Learned estimates of DFT results for possibly hypothetical materials (not simulated directly).

compound, symmetry, method, lowest of the three principal unscreened plasma energies [eV]
AgAu6Be6, P6/mmm, ML-r2SCAN, 5.65
Y6Hf6MgAl9Si5, P4/mmm, ML-r2SCAN, 1.87
La12Ge2Se5S5, P4/mbm, ML-r2SCAN, 2.99
La13Mg3Ni3Ge, P-6m2, ML-r2SCAN, 1.69
La2Ag3RhHf4, P-4m2, ML-r2SCAN, 2.17
CaIn5Ga, P4/mmm, ML-r2SCAN, 6.27
Tl2BiSbTe4, I-4m2, ML-r²SCAN+rVV10, 1.10
Sc2Cu3Al5, Ibam, ML-r2SCAN, 3.82
Ba9Nb2Ag3Pd4, P3m1, ML-r2SCAN, 1.21
NbV3Ga2C2, P3m1, ML-r2SCAN, 2.29
Sr2Ca2Pd4B, I4/mmm, ML-r2SCAN, 2.93
NbW3Mo8, Cmmm, ML-r2SCAN, 7.32
Ag5Al4, I4/mmm, ML-r2SCAN, 6.06
Os2NiIr, P4/mmm, ML-r2SCAN, 6.24
VMn2Zn3, P4mm, ML-r2SCAN, 2.38
YScPdAg, Amm2, ML-r2SCAN, 3.12
Ni2Li2Al, R-3m, ML-r2SCAN, 4.76
LuCo5P3, Pnma, ML-r2SCAN, 1.23
ThRuC2, Fmm2, ML-r2SCAN, 1.78
Y7Zr7In2Ge15, P42/nnm, ML-r2SCAN, 1.53
Sc6Pd5Mg, Immm, ML-r2SCAN, 3.98
CaLa2As3, P-3m1, ML-r²SCAN+rVV10, 2.48
Ca8GaGe3, Pm-3m, ML-r2SCAN, 1.54
YbZnIn4, Cmcm, ML-r2SCAN, 4.08